Estimated by a model fitted to DFT

Formula	Symmetry	Case	Theory	Remark	Result
α-quartz SiO2	-	As_Si-Na_Si complex	ML-HSE06	-	binding energy (positive if they attract) (As_Si(+1) + Na_Si(-3) → As_Si–Na_Si(-2)) 3.37 eV
monoclinic ZrO2	P21/c	Be_Zr-Ti_Zr pair	ML-estimated HSE06	shallow levels aren't counted	E(+1/0) − E_VBM 0.71 eV
bcc Nb	-	vacancy-mediated Mg_Nb (V_Nb partner)	estimated r2SCAN	-	rate-limiting migration barrier 0.89 eV
θ-Al2O3	C2/m	substitutional Mg on the Al site as a nearest neighbour of substitutional Sr on the Al site	ML-predicted HSE06	shallow levels aren't counted	transition level below conduction band (-1/-2) 4.67 eV
CaF2	Fm-3m	diffusing Bi interstitials in charge state +3, fluorite-type	ML-predicted r2SCAN	-	migration barrier 2.11 eV
tetragonal SrTiO3	I4/mcm	Ca on Ti's site next to a vacancy of O	ML-HSE06	-	binding energy for Ca_Ti(-2) + v_O(+2) → Ca_Ti–v_O(0) 0.23 eV
alpha-SnO	-	Sr on Sn's site next to a vacancy of O	estimated HSE06	-	stabilization energy of the pair in Sr_Sn(0) + v_O(+2) → Sr_Sn–v_O(+2) 0.14 eV
silicon	-	one Cl atom in an interstitial position and the Pt-on-Si substitution on neighbouring sites	estimated HSE06	-	pair binding energy at total charge +1 0.96 eV
orthorhombic Si2N2O	-	interstitial Ru atoms with charge +1	ML-predicted HSE06	-	migration barrier 0.69 eV
Hf0.5Zr0.5O2 in hafnia's polar orthorhombic form, with Hf and Zr in alternate (001) planes	-	Ag_Hf-Be_Zr pair	ML-estimated HSE06	shallow levels aren't counted	transition level above valence band (+1/0) 0.71 eV
m-HfO2	-	nearest-neighbour configuration of a single In atom replacing Hf and a single Be interstitial	surrogate HSE06	shallow levels aren't counted	transition level above valence band (-1/-2) 5.6 eV
zinc-blende GaSb	-	Na at an interstitial site immediately neighbouring Fe at a site normally held by Ga	ML-estimated HSE06	-	binding energy with pair and constituents neutral 1.14 eV
wurtzite ZnO	-	Se_int with charge +6	ML-r2SCAN	-	activation energy for migration 2.39 eV
hexagonal La2O3	-	nearest-neighbor pair of a Mn_i interstitial and tin on the lanthanum site	estimated HSE06	-	binding energy associated with Sn_La(-1) + Mn_i(-1) → Sn_La–Mn_i(-2) 0.83 eV
quartz-type GeO2	-	Se(i), q = 0	ML-estimated r2SCAN	-	migration barrier 1.02 eV
zinc-blende GaP	-	nearest-neighbor pair of an extra, interstitial Ni atom and an extra, interstitial C atom	ML-estimated HSE06	-	neutral complex dissociation energy 0.94 eV